Within ML-DFT (r2SCAN), Ca2MgO3 (#31) is found to have an electronic permittivity by r2SCAN of 3.39.
Within ML-DFT (r2SCAN), Rb3Zr2P5S18 (#9) is found to have an electronic permittivity by r2SCAN of 4.31.
Within ML-r²SCANh, Sr3BeS4 (#160) is found to have an electronic permittivity of 4.19.
Ra3SiO5 (#139) was studied in ML-hybrid DFT (HSE06), where its electronic permittivity equals 3.47.